According to ML-DFT-r2SCAN, La3Y2Mg [P4/mmm, No. 123] has a reflectivity at 550 nm of 60.1 %.
According to ML-DFT-r2SCAN, Zr2V3Ru [R-3m] has a reflectivity at 550 nm of 62.8 %.
According to ML-DFT-r2SCAN, Sr4Ti5V15Ge8 [Amm2, No. 38] has a reflectivity at 550 nm of 50.4 %.
At the ML-DFT-r2SCAN level, Y3Ni16As8S24 [P-4, No. 81] shows a reflectivity at 550 nm of 40.6 %.
At the ML-DFT-r2SCAN level, YZr2As3 [Immm] shows a reflectivity at 550 nm of 35.0 %.
At the ML-DFT-r2SCAN level, Pd2FeAl [Pmn2_1, No. 31] shows a reflectivity at 550 nm of 56.1 %.
At the ML-DFT-r2SCAN level, Nd4Y6Ta10P10C5 [I4/mmm, No. 139] shows a reflectivity at 550 nm of 41.5 %.
At the ML-DFT-r2SCAN level, Nb4C3 [C2/m] shows a reflectivity at 550 nm of 53.3 %.
At the ML-DFT-r2SCAN level, SrZnGe [P3m1] shows a reflectivity at 550 nm of 49.5 %.
According to ML-r2SCAN+rVV10, Ag10Bi4O3 [I4/mmm] has a reflectivity at 550 nm of 46.3 %.
According to ML-DFT-r2SCAN, BaSrNbHgO6 [F-43m, No. 216] has a reflectivity at 550 nm of 7.7 %.
According to ML-DFT-r2SCAN, EuPt2Sn2 [I4/mmm, No. 139] has a reflectivity at 550 nm of 50.2 %.